These calculated values have been blurred a little, so none is exact

alpha-aluminum(III) oxide, O-site vacancy complexed with Y substituting for Al / approximate hybrid DFT (HSE06) / association energy ((Y$_{Al}$–V$_{O}$)$^{2-}$ formed from Y$_{Al}^{0}$ + V$_{O}^{2-}$, energy released on pairing): 1.9 eV
4H-SiC (space group P63mc), P on C's site next to a vacancy of Si / approximate hybrid DFT (HSE06) (remark: P_C–v_Si(0) can rearrange into a lower defect; P_C–v_Si can rearrange into a lower defect; v_Si can rearrange into a lower defect) / association energy ((P$_{C}$–V$_{Si}$)$^{0}$ formed from P$_{C}^{+}$ + V$_{Si}^{-}$, energy released on pairing): 2.95 eV
gallium monoarsenide, H interstitial defect complexed with Zn substituting for Ga / approximate hybrid DFT (HSE06) / association energy (E$_{F}$ = E$_{v}$ + E$_{g}$/2, energy released on pairing): 0.7 eV
β-gallium sesquioxide, N substituting for O complexed with Hf substituting for Ga / approximate hybrid DFT (HSE06) / association energy ((Hf$_{Ga}$–N$_{O}$)$^{2+}$ formed from Hf$_{Ga}^{+}$ + N$_{O}^{+}$, energy released on pairing): -0.76 eV
zircon-type hafnium(IV) silicate, Al substituting for Si complexed with Al substituting for Si / approximate hybrid DFT (HSE06) (remark: the host may rearrange around Al_Si–Al_Si(+1)) / association energy ((Al$_{Si}$–Al$_{Si}$)$^{+}$ formed from Al$_{Si}^{0}$ + Al$_{Si}^{+}$, energy released on pairing): 0.86 eV
elemental silicon, C–vacancy pair / approximate hybrid DFT (HSE06) / association energy ((C$_{Si}$–V$_{Si}$)$^{+}$ formed from C$_{Si}^{0}$ + V$_{Si}^{+}$, energy released on pairing): 0.32 eV
germanium, Si on a lattice site complexed with S on a lattice site / approximate hybrid DFT (HSE06) / association energy (neutral pair from neutral constituents, energy released on pairing): 0.24 eV
monoclinic hafnium(IV) oxide (space group P2$_{1}$/c), Y substituting for Hf complexed with Sr substituting for Hf / approximate hybrid DFT (HSE06) (remark: the host may rearrange around Sr_Hf–Y_Hf(0); the host may rearrange around Sr_Hf(0)) / association energy (neutral pair from neutral constituents, energy released on pairing): 1.03 eV